crystal & space group & theory & result \\
\hline
Mo₂AlLiO₈ & C2/c & ML-r²SCAN + SOC & electronic band gap at the r2SCAN+SOC level 3.89 eV \\
MoBaON₂ & C222₁ & ML-r²SCAN & max. phononic bandgap width 59 cm^-1 \\
Ga7As3O18 & I4/m & ML-r²SCAN & elastic stiffness C12 136 GPa \\
Cu7Al5 & Pmm2 & ML-r²SCAN & minimum principal-axis bare plasma energy ħω_p,min 5.77 eV \\